Compound, Space group, Case, Method, VBM depth below vacuum [eV]
monoclinic SnCaSiO5(010) slab, C2/c, from the bulk band edges, ML-HSE, 8.52
rhombohedral C20H6F10N2(10-10) slab, R3, from the bulk band edges, ML-HSE, 6.86
orthorhombic ZrMg3O5(100) slab, Pmma, from the bulk band edges, ML-HSE, 6.36
monoclinic Ca2SiO4 (calcium orthosilicate), P21/c, "(010) slab, from the bulk band edges", ML-HSE, 6.23